# Output of a DFT surrogate for materials that may not exist

* trigonal CoPdIrO6 (space group P-31c), (0001) face: ML-RPBE DFT (RPBE) adsorption energy for O* 3.30 eV
* rhombohedral Mn3Sc2N3O18 (space group R32): ML-r2SCAN+rVV10 ΔHf -1.35 eV/atom
* tetragonal Ca2Pt3Al4Ge (space group P-4m2): ML-r²SCAN rigidity modulus 26.1 GPa
* monoclinic CaNi2(SO4)2·2H2O (space group C2/m): ML-r2SCAN+U hole effective mass 4.6 m_e
* orthorhombic Na5WO4N (space group Cmc21), (010) face: ML-r2SCAN+rVV10 ionization potential (IP) 3.57 eV
* tetragonal RuNbO4 (space group I41md): ML-GW (G0W0@HSE06) estimated bandgap 1.29 eV
* tetragonal Sc2Cu2Sb (space group P4/mbm), (001) face: an ML model of the study of adsorption in HSE06+D4 (starting from r2SCAN's structures) CO adsorption energy (HSE06+D4) -2.30 eV
* WS2 monolayer covered by a-Ga0.8Zn0.2O1.4: ML-r2SCAN with hybrid band edges (remark: a learned potential made the glass; this method failed a lab check) conduction band offset (Ga0.8Zn0.2O1.4 relative to WS2) -0.14 eV
* tetragonal MnO2 (100) covered by tetragonal CaMoO4 (112): ML-r2SCAN+rVV10 (remark: this method failed a lab check) interfacial work of separation 1.11 J/m2
* Ti4CrAg6F24 (space group P-3): ML-r2SCAN+U+rVV10 rigidity modulus 13.6 GPa
* orthorhombic MnSn4 (space group Ccce): ML-r²SCAN average linear thermal expansion coefficient at 300 K 19.8 ×10⁻⁶ K⁻¹
* LaRh2SnP (space group P4/nmm): ML-r²SCAN rigidity modulus 52 GPa
* monoclinic Mg2Mn5Be3Te10 (space group P21): ML-r2SCAN+rVV10 and PBEsol+U static dielectric constant 9.0
* trigonal La7Te6N3 (space group P-31m), neutral Vac(N) center, N-rich: ML-r²SCAN E_f 3.28 eV
* triclinic NiSb2F12 (space group P-1), (001) face: ML-r2SCAN+rVV10 ionization potential (IP) 10.23 eV
* orthorhombic Pb6Bi3O (space group Cmc21): ML-r2SCAN+rVV10 rigidity modulus 8.6 GPa
* tetragonal CaZrO3 (space group P4/mbm): ML-r²SCAN average electron effective mass 0.68 m_e
* melt-quenched amorphous B18La65Nb17: ML-r²SCAN (remark: a learned potential made the glass) density ρ 6.28 g/cm3
* monoclinic Cs2HgH4 (space group P21/m), (10-1) face: ML-r²SCAN ionization potential (IP) 4.21 eV
* Li2Pt8Ga5 (space group P2/m), (001) surface: ML-r²SCAN work function φ 4.65 eV
* monoclinic Dy3InCuSiAsSe10 (space group P21): ML-r2SCAN and HSE06 static dielectric constant 16.3
* Na2Y2Zn2As2Se3 (space group R-3m): ML-HSE estimated bandgap 1.28 eV
* glassy HfSiAlOxNy (Hf:Si:Al = 40:38:22, O:N = 75:25): ML-r²SCAN (remark: a learned potential made the glass) static relative permittivity εr 11.8
* glassy Fe7Si93 (density 2.456 g/cm³): ML-r2SCAN+rVV10 (remark: a learned potential made the glass) formation energy 0.23 eV/atom